Compound; Symmetry; Case; Theory; Remark; Result
CuPdCa₂Si₂; No. 187; -; ML-DFT (r2SCAN); -; average speed of sound 3.20 km/s
In₃Au₂; No. 194; -; ML-DFT (r2SCAN); -; atomization energy per atom 3.10 eV/atom
AuMo₆Cu; No. 223; neutral Au vacancy, Au-rich; ML-DFT (r2SCAN); -; change in net magnetisation -0.01 μB
ReTl₂KI₈; No. 10; -; ML-r2SCAN+rVV10; -; estimated band-gap energy (incl. SOC) 0.01 eV
V₃O₃Br; No. 176; -; ML-DFT (r2SCAN); -; Young's modulus E 99 GPa
SbP3O9; Cc; -; ML-DFT (r2SCAN); -; splitting of the top two valence bands 0.001 eV
Au₄Er₂Ca₃Sr₂; No. 71; -; ML-DFT (r2SCAN); -; average speed of sound 1.53 km/s
C₁₃H₁₂O₆; No. 119; C vacancy, in the growth that favours it most; ML-r2SCAN with HSE06 band edges; further charges may be stable; defect formation energy of the +2 charge state for EF at the valence band edge 1.40 eV
LaSr₂BaSe₄; No. 10; -; ML-r2SCAN+rVV10; -; absorptive part of the interband relative permittivity at 5 eV 5.48
Si₆H₁₅F₃N₃Sc; No. 11; -; ML-r2SCAN+rVV10 shifted to the HSE06 gap; -; maximum theoretical PV efficiency for a 0.5-micrometer-thick absorber (direct absorption only) 0.0 %
Ir₃YSi₇; No. 167; -; ML-DFT (r2SCAN); -; stiffness matrix element C33 379 GPa
ZrWB; No. 62; -; ML-DFT (r2SCAN); -; largest phonon band gap 137 1/cm